Estimated by a model fitted to DFT

According to ML-estimated r²SCAN+rVV10, Sr₃BiN (110) (Pm3̄m)/ZnGeN₂ (010) (Pna2₁) has a W_sep of 1.36 J/m^2.
According to ML-estimated r²SCAN+rVV10, I4/mcm Co2B(101) on Fm-3m ZrN(100) has a W_sep of 3.22 J/m^2.
According to ML-estimated r²SCAN+rVV10, Ce (001) bonded to O-terminated PtCoO₂ (0001) (remark: this method has passed no lab check, and failed one on pairs that react) has a W_sep of 5.24 J/m^2.
At the ML-estimated r²SCAN+rVV10 level, LiPb (101̄1) (R3̄m)/NdZn (110) (Pm3̄m) shows a W_sep of 1.65 J/m^2.
At the ML-estimated r²SCAN+rVV10 level, Ir (100) (Fm3̄m)/CsF (100) (Fm3̄m) (remark: this method failed a lab check: work of separation) shows a W_sep of 0.45 J/m^2.
At the ML-estimated r²SCAN+rVV10 level, Fm-3m K2PtCl6(110) on F-43m BeTe(110) shows a W_sep of 0.2 J/m^2.
At the ML-estimated r²SCAN+rVV10 level, Hf₂Si (101) (I4/mcm)/NaYS₂ (0001) (R3̄m) (remark: this method failed a lab check: work of separation) shows a W_sep of 0.77 J/m^2.
At the ML-estimated r²SCAN+rVV10 level, C2/m NbSb2(20-1) on P3121 Te(10-10) (remark: this method failed a lab check: work of separation) shows a W_sep of 0.66 J/m^2.
At the ML-estimated r²SCAN+rVV10 level, TiSi (210) (Pnma)/ZrO₂ (001) (P4₂/nmc) (remark: this method failed a lab check: work of separation) shows a W_sep of 1.85 J/m^2.
According to ML-estimated r²SCAN+rVV10, IrGe₄ (101̄1) (P3₁21)/PdSb₂ (100) (Pa3̄) has a W_sep of 1.47 J/m^2.
At the ML-estimated r²SCAN+rVV10 level, Ti (0001) bonded to Si-terminated W₅Si₃ (110) (remark: this method has passed no lab check, and failed one on pairs that react) shows a W_sep of 4.67 J/m^2.
According to ML-estimated r²SCAN+rVV10, V₂C (010) (Pbcn)/Au (111) (Fm3̄m) has a W_sep of 3.16 J/m^2.